Estimated by a model fitted to DFT

zinc fluoride (110) with a Ca4P2O(001) overlayer was studied in ML-r2SCAN+rVV10, where its work per unit area to separate the interface into two free surfaces equals 1.1 J/m2.
Within ML-r2SCAN+rVV10, cobalt aluminide (110) in contact with fluorite-structured lead fluoride (110) (remark: this method failed a lab check: a work of adhesion's change between two substrates) is found to have a reversible work per unit area to separate the interface into two free surfaces of 0.88 J/m2.
Within ML-r2SCAN+rVV10, Nb3B4(001) with a gold(110) overlayer is found to have a work per unit area to separate the interface into two free surfaces of 3.53 J/m2.
Within ML-r2SCAN+rVV10, P213 PdGa(100) on Fm-3m TiN(100) is found to have a work per unit area to separate the interface into two free surfaces of 1.43 J/m2.
Ag(111) on MgCO3(10−14) (calcite structure) was studied in ML-r2SCAN+rVV10 (remark: this method failed a lab check: a work of adhesion's change between two substrates), where its reversible work per unit area to separate the interface into two free surfaces equals 0.47 J/m2.
Within ML-r2SCAN+rVV10, iron diselenide (001) with a RbO(011) overlayer is found to have a work per unit area to separate the interface into two free surfaces of 0.49 J/m2.
Within ML-r2SCAN+rVV10, Pm-3m YbIn(110) on Pnma ZrGe(010) is found to have a work per unit area to separate the interface into two free surfaces of 1.95 J/m2.
Within ML-r2SCAN+rVV10, thallium(0001) in contact with alumina(11−20) (corundum type) (remark: this method failed a lab check: a work of adhesion's change between two substrates) is found to have a reversible work per unit area to separate the interface into two free surfaces of 0.53 J/m2.
sodium antimonide (0001) with a titanium diantimonide (112) overlayer was studied in ML-r2SCAN+rVV10 (remark: this method failed a lab check: work of separation), where its work per unit area to separate the interface into two free surfaces equals 0.91 J/m2.
Within ML-r2SCAN+rVV10, hexagonal cadmium sulfide (11-20) with a V3Sb(100) overlayer (remark: this method failed a lab check: work of separation) is found to have a work per unit area to separate the interface into two free surfaces of 2.17 J/m2.
Within ML-r2SCAN+rVV10, scandium(III) telluride (001) with a LiTl(110) overlayer (remark: this method failed a lab check: work of separation) is found to have a work per unit area to separate the interface into two free surfaces of 0.82 J/m2.
germanium(111) with a silver bromide (111) overlayer was studied in ML-r2SCAN+rVV10, where its work per unit area to separate the interface into two free surfaces equals 0.83 J/m2.
Within ML-r2SCAN+rVV10, rhombohedral molybdenum disulfide (0001) with a hexagonal cadmium sulfide (0001)B overlayer is found to have a work per unit area to separate the interface into two free surfaces of 0.36 J/m2.
Within ML-r2SCAN+rVV10, V(110) on ZrO2-ended BaZrO3(001) (cubic perovskite structure) (remark: this method failed a lab check: a work of adhesion's change between two substrates) is found to have a reversible work per unit area to separate the interface into two free surfaces of 1.95 J/m2.
iron(110) in contact with Ca-terminated orthorhombic perovskite-structured calcium titanate (010) was studied in ML-r2SCAN+rVV10 (remark: this method failed a lab check: a work of adhesion's change between two substrates), where its reversible work per unit area to separate the interface into two free surfaces equals 1.37 J/m2.
Within ML-r2SCAN+rVV10, C2/m TiO(201) on Pm-3m CsCl(110) (remark: this method failed a lab check: work of separation) is found to have a work per unit area to separate the interface into two free surfaces of 0.69 J/m2.
magnesium silicide (110) with a silver molybdate (110) overlayer was studied in ML-r2SCAN+rVV10, where its work per unit area to separate the interface into two free surfaces equals 1.74 J/m2.
Within ML-r2SCAN+rVV10, platinum diselenide (0001) with a Ti2GaN(0001) overlayer is found to have a work per unit area to separate the interface into two free surfaces of 2.74 J/m2.
Within ML-r2SCAN+rVV10, silver metagermanate (010) with a tin selenide (100) [Pnma] overlayer is found to have a work per unit area to separate the interface into two free surfaces of 0.85 J/m2.
Within ML-r2SCAN+rVV10, Cr5B3(001) with a platinum(111) overlayer is found to have a work per unit area to separate the interface into two free surfaces of 5.96 J/m2.
Within ML-r2SCAN+rVV10, titanium disilicide (010) [Fddd] with an YPd3(111) overlayer is found to have a work per unit area to separate the interface into two free surfaces of 3.09 J/m2.
Within ML-r2SCAN+rVV10, P4/mbm V3B2(110) on P-62m TaN(10-10) is found to have a work per unit area to separate the interface into two free surfaces of 5.1 J/m2.
zinc oxide (11-20) with a HfRu(110) overlayer was studied in ML-r2SCAN+rVV10 (remark: this method failed a lab check: work of separation), where its work per unit area to separate the interface into two free surfaces equals 2.82 J/m2.
I4/mmm In(110) on R-3c TeO3(01-12) was studied in ML-r2SCAN+rVV10 (remark: this method failed a lab check: work of separation), where its work per unit area to separate the interface into two free surfaces equals 3.15 J/m2.
KErS2(10-14) with a CaMg2As2(10-11) overlayer was studied in ML-r2SCAN+rVV10, where its work per unit area to separate the interface into two free surfaces equals 0.73 J/m2.
Within ML-r2SCAN+rVV10, hafnium disilicide (001) with a ZrRu(100) overlayer is found to have a work per unit area to separate the interface into two free surfaces of 4.55 J/m2.
Within ML-r2SCAN+rVV10, barium tritelluride (100) with a PtIn2(111) overlayer (remark: this method failed a lab check: work of separation) is found to have a work per unit area to separate the interface into two free surfaces of 1.2 J/m2.
P6322 Ni3N(0001) on R-3m Ba2NF(0001) was studied in ML-r2SCAN+rVV10 (remark: this method failed a lab check: work of separation), where its work per unit area to separate the interface into two free surfaces equals 1.09 J/m2.
Within ML-r2SCAN+rVV10, mercury polonide (100) with an YGe(001) overlayer is found to have a work per unit area to separate the interface into two free surfaces of 1.46 J/m2.
Within ML-r2SCAN+rVV10, zinc(0001) in contact with rock salt-structured tantalum carbide (001) (remark: this method has passed no lab check, and failed one on pairs that react) is found to have a reversible work per unit area to separate the interface into two free surfaces of 1.44 J/m2.
manganese telluride (10-10) with a Nb3S4(10-10) overlayer was studied in ML-r2SCAN+rVV10 (remark: this method failed a lab check: work of separation), where its work per unit area to separate the interface into two free surfaces equals 0.85 J/m2.
Within ML-r2SCAN+rVV10, zirconium monotelluride (11-20) with a gold(111) overlayer is found to have a work per unit area to separate the interface into two free surfaces of 1.84 J/m2.